Rough figures, taken from calculations and perturbed at random.

In approximate DFT (r2SCAN), the dopant energy at the interface relative to that in bulk GaAs associated with P_As at the In₀.₂₅Ga₀.₇₅As/GaAs(001) interface (2D concentration of 0.78×10¹⁴ atoms per cm²) is about -0.05 eV.
Approximate r2SCAN+rVV10 | cubic ZrN(100) deposited on TaN(101̄0) (P6̄m2) | separation work | 1.66 J/m2
Based on approximate r2SCAN+rVV10 with HSE06 band edges, the conduction band offset ΔEc (positive if lower in CaGa₄O₇) for rhombohedral Ca₂AsI(0001) on top of monoclinic CaGa₄O₇(201̄) is estimated at -0.8 eV.
We report the approximate HSE06+SOC electron SBH shift for Se-doped a-Ti₀.₃₃(Si,Ge)0.67/Si₀.₅Ge₀.₅ contact sample 4 (dopant on Si site 2, plane 4, coordination: 3 Ge + 1 Si) as -0.53 eV.
When the W(Hf)–Al(Hf) complex in ordered Hf₀.₅Zr₀.₅O₂ (Pc, ordered mixed crystal) (remark: some electrons of Al_Hf–W_Hf(-4) may be the host's own; Al_Hf–W_Hf(-4) may not be converged) is treated with approximate hybrid DFT (HSE06), the trap level Et − Ev (2-/4-) is 5.49 eV.
With the approximate DFT (r2SCAN) functional, the segregation energy at the most favorable site for cobalt containing dissolved tellurium at 800 kelvin works out to -1.25 eV.
Turning to a vacancy of Ga next to interstitial H in InGaZnO4 (P2/m, an ordered alloy) (remark: v_Ga can rearrange into a lower defect), the approximate DFT (r2SCAN) pair binding energy (v(Ga)³⁻ + Hᵢ⁺ -> (v(Ga)-Hᵢ)²⁻, positive means attraction) amounts to 2.20 eV.
For K0.5Ag0.5Ta0.75Nb0.25O3/LaScO3 on GdScO3(001), the valence band offset ΔEv (positive if lower in LaScO₃) expected from approximate dielectric-dependent hybrid+SOC is about 0.3 eV.
The approximate DFT (r2SCAN) number for the energy barrier for three-dimensional migration of Cu migration by the interstitial mechanism in SiC (P63mc, 4H, charge +1) is 1.42 eV.
Entry for a WTeS/MoS₂ van der Waals heterostructure (remark: this method failed a lab check: barrier for holes): approximate r2SCAN+rVV10 with HSE06 band edges valence band offset ΔEv (positive if lower in WTeS) = about -0.2 eV.
We report the approximate DFT (r2SCAN) rigid work of separation for an Ag₃In electrode on a-HfSiO₄ (remark: a learned potential made the glass) as about 0.3 J/m2.
This section concerns the v(O)–Sr(Hf) complex in ordered Hf₀.₅Zr₀.₅O₂ (Pc, ordered mixed crystal), whose trap level Et − Ev (-/2-) in approximate DFT (r2SCAN) is 4.27 eV.
For tetragonal FeGa₃(001) on top of cubic Si(100), we find the approximate r2SCAN+rVV10 with HSE06 band edges valence band offset ΔEv (positive if lower in Si) to be about -0.6 eV.
The approximate hybrid DFT (HSE06) trap depth Ec − Et (-/3-) for the Sn(Hf)–Sc(Hf) complex in monoclinic HfO₂ (P2₁/c) is about 1.1 eV.
Approximate hybrid DFT (HSE06) predicts the highest transition-state energy among solute hops for vacancy-mediated Al diffusion on the Ga sublattice in β-Ga₂O₃ (q = -3) (remark: r2SCAN's barrier changed by -0.31 eV from the smaller supercell to the larger, so it may not be converged in the cell's size) to be about 1.92 eV.
Note that the approximate DFT (r2SCAN) pair binding energy (Mo(In)³⁺ + N(O)⁺ -> (Mo(In)-N(O))⁴⁺, positive means attraction) for the N(O)–Mo(In) complex in bixbyite In₂O₃ (remark: the host may rearrange around Mo_In–N_O(+4)) is -0.4 eV.
